Properties predicted by machine learning for possibly hypothetical materials (not calculations)

[ML-r2SCAN+rVV10 with HSE06 band edges] LaSeF (10-10) with an YNi2 (111) overlayer (remark: this method failed a lab check): electron barrier = 0.08 eV
[ML-r2SCAN] GaB8PO18 [No. 146], (0001) surface, from the bulk band edges: ionization energy = 8.61 eV
[ML-r2SCAN with HSE06's shift] a-Ge13Sb56P23S8 (at.%) (remark: a learned potential made the glass; this method failed a lab check): estimated Tauc gap = 0.27 eV
[an ML model of a dielectric-dependent hybrid + spin-orbit coupling] β-(AlxGa1−x)2O3 (x = 0.125)/β-Al0.75In0.5Ga0.75O3 heterojunction on β-Al0.5Ga1.5O3(−201) (remark: this method failed a lab check): electron barrier from the first layer into the second = -0.04 eV
[ML-r2SCAN+rVV10] Pu2MgRb2Se6 [No. 12]: formation energy = -1.60 eV per atom
[ML-r2SCAN] amorphous Al90La10 (remark: a learned potential made the glass): formation energy = -0.07 eV/atom
[ML-r2SCAN+rVV10] bismuth [No. 166], Ag as a dilute alloying solute: heat of solution from its element = 1.09 eV
[ML-HSE06] HfCuKSe2S [No. 61]: estimated band gap = 1.40 eV
[ML-r2SCAN] V5Ti [No. 65]: formation energy = 0.03 eV per atom
[ML-r2SCAN with HSE06's shift] glassy W–Si–Zr–O (19.8 at.% W, 4.5 at.% Si, 2.4 at.% Zr and 73.3 at.% O) (remark: a learned potential made the glass; this method failed a lab check): estimated Tauc gap = 4.12 eV
[ML-r2SCAN+rVV10] a-Ge24Te43Se33 (at.%) (remark: a learned potential made the glass): Young's modulus = 17.2 GPa
[ML-r2SCAN+rVV10] As4H3I3O6 [No. 2]: shear modulus = 6.4 GPa
[ML-r2SCAN+rVV10 with HSE06 band edges] monolayer WSSe (S side down) on NiSi2(110) (remark: this method failed a lab check): electron barrier = 0.87 eV
[ML-r2SCAN+rVV10 with HSE06 band edges] tetragonal ZrO2 (101) with a ScB12 (111) overlayer, fit 2 (remark: this method failed a lab check): electron barrier = 1.68 eV
[ML-r2SCAN+rVV10] a-HfO2–ZnO (82 mol% HfO2, 18 mol% ZnO) (remark: a learned potential made the glass): formation energy = -3.45 eV/atom
[ML-r2SCAN+rVV10 with HSE06 band edges] monolayer BiOCl on VN(100) (remark: this method failed a lab check): electron barrier = -0.39 eV
[ML-r2SCAN] interface between crystalline Sn and ZrO2 (remark: a learned potential made the glass): unrelaxed work of separation = 0.50 J/m²
[ML-r2SCAN] Ta4BeGe [P4/mcc]: plasma frequency = 3.28 eV
[ML-r2SCAN] amorphous Sb88Ti12 oxide (remark: a learned potential made the glass): formation energy = -1.88 eV/atom
[ML-r2SCAN with HSE06 band edges] Ga4Zn5Sc4P2O22 [No. 8], nitrogen-for-oxygen substitution (remark: further charges may be stable): transition level above valence band (0/-1) = 1.75 eV
[ML-r2SCAN] Si8Te4Se3S9 [Pnnm]: mean lattice thermal conductivity with one isotope of each element at 300 K by the Boltzmann equation in r2SCAN = 1.69 W/(m K)
[ML-r2SCAN] AlGaN2 (10-10) covered by ZrNi2Ga: interface energy = 0.68 J/m²
[ML-r2SCAN+rVV10] NiCS3 [No. 12], (001) surface, from the bulk band edges: ionization energy = 5.83 eV
[ML-r2SCAN+rVV10] monolayer SnSe2 in contact with Sb (0001): unrelaxed work of separation = 0.30 J/m²